Output of a DFT surrogate for known or invented materials (not simulated directly)

Ra2ZnSO6 (P-3m1) by ML-DD-r²SCANH with spin-orbit coupling => predicted band-gap energy 5.67 eV
Y3RuSb4 (P4/nmm) by ML-HSE06 hybrid DFT => predicted band-gap energy 0.00 eV
Pb8PdO8 (P-4m2) by ML-HSE06 hybrid DFT => predicted band-gap energy 1.36 eV
ordered Ba0.8Sr0.2Cl2 (I4/m) by ML-HSE06 hybrid DFT => predicted band-gap energy 6.65 eV
H5VO5 (C2/m) by ML-GW (G₀W₀@r²SCAN) => predicted band-gap energy 5.56 eV
FV(PS4)2 (C2/m) by ML-HSE06 hybrid DFT => predicted band-gap energy 1.39 eV
Sc5Mn3Al5Si2Rh5 (F-43m) by ML-HSE06 hybrid DFT => predicted band-gap energy 0.00 eV
AcMgAsO (P4/nmm) by ML-HSE06 hybrid DFT => predicted band-gap energy 2.10 eV
KCuZnS3 (potassium copper zinc sulfide) (P222_1) by ML-HSE06 hybrid DFT => predicted band-gap energy 1.09 eV
C13H18BrNO2 (Cmcm) by ML-HSE06 hybrid DFT => predicted band-gap energy 4.40 eV
ordered K3OI0.5Br0.5 (P4/mmm) by ML-HSE06 hybrid DFT => predicted band-gap energy 2.14 eV
K2Zn4SnAs2O11 (Pc) by ML-HSEsol => predicted band-gap energy 4.13 eV
boron arsenate (BAsO4) (Pna2_1) by ML-HSE06 hybrid DFT => predicted band-gap energy 6.61 eV
La4W3N2O21 (Immm) by ML-HSE06 hybrid DFT => predicted band-gap energy 4.30 eV
Rb2SrP4O12 (I-4) by ML-HSE06 hybrid DFT => predicted band-gap energy 7.48 eV
Li8TiP4 (lithium titanium phosphide) (P4_2mc) by ML-HSE06 hybrid DFT => predicted band-gap energy 1.79 eV
Ti-Ni-Al-Bi compound Ti2Ni2AlBi (I-42d) by ML-DD-RSH-CAM with spin-orbit coupling => predicted band-gap energy 0.52 eV
LiCrSiO4 (Imma) by ML-HSE06 hybrid DFT => predicted band-gap energy 5.11 eV
KPb2CeCl8 (potassium lead cerium chloride) (P2/m) by ML-HSE06 hybrid DFT => predicted band-gap energy 3.99 eV
Ag6PtF12 (R-3) by ML-HSE06 hybrid DFT => predicted band-gap energy 0.00 eV
ZrTeW6Se4S12 (P2_1/c) by ML-HSE06 hybrid DFT => predicted band-gap energy 1.07 eV
RbAg7Cl12 (rubidium silver chloride) (P4_2/mcm) by ML-HSE06 hybrid DFT => predicted band-gap energy 0.00 eV
Rb2SrBr3Cl (P2_1) by ML-HSE06 hybrid DFT => predicted band-gap energy 5.65 eV
CuGe2N3 (Cmc21) by ML-HSE06 hybrid DFT => predicted band-gap energy 1.62 eV
Pb2ZrO6 (Pbcn) by ML-HSE06 hybrid DFT => predicted band-gap energy 2.29 eV
Hf2ZrS6 (P2/c) by ML-HSE06 hybrid DFT => predicted band-gap energy 1.82 eV
LaAcO2S (I4mm) by ML-HSE06 hybrid DFT => predicted band-gap energy 4.08 eV
K6CaCl8 (potassium calcium chloride) (Fm-3m) by ML-HSE06 hybrid DFT => predicted band-gap energy 6.70 eV
AgIn(AsO4)F (Pna2_1) by ML-HSEsol => predicted band-gap energy 2.67 eV
BaAm2O4 (barium americium oxide) (Pnma) by ML-HSE06 hybrid DFT => predicted band-gap energy 2.10 eV
sulfur trioxide (SO3) (R-3) by ML-G0W0 with spin-orbit coupling => predicted band-gap energy 9.84 eV
BiScGeO5 (C2/c) by ML-evGW0 => predicted band-gap energy 4.53 eV